Estimates for ideal, clean interfaces

film of rhombohedral RbTmS2 (0001) on cubic Mg2Si (111) | estimated r2SCAN+rVV10 | work of separation per unit area 0.22 J/m^2
film of monoclinic TaAs2 (20-1) on orthorhombic Ni2Si (101) | estimated r2SCAN+rVV10 | work of separation per unit area 2.55 J/m^2
film of cubic Nb3Al2C (100) on tetragonal InBi (001) | estimated r2SCAN+rVV10 | work of separation per unit area 1.75 J/m^2
film of cubic YIr2 (111) on D0a Cu3Al (100) | estimated r2SCAN+rVV10 | work of separation per unit area 3.42 J/m^2
film of α-B6O (01-12) on M'-type GdTaO4 (001) | estimated r2SCAN+rVV10 | work of separation per unit area 2.69 J/m^2
film of tetragonal MnIr (112) on hexagonal NiSb (10-10) | estimated r2SCAN+rVV10 | work of separation per unit area 2.85 J/m^2
Fd-3m Si(100) on P-3m1 Ag2BaS2(0001) | estimated r2SCAN+rVV10 | work of separation per unit area 0.96 J/m^2
film of orthorhombic YSi (111) on B1 CdO (100) | estimated r2SCAN+rVV10 (remark: this method failed a lab check: work of separation) | work of separation per unit area 1.85 J/m^2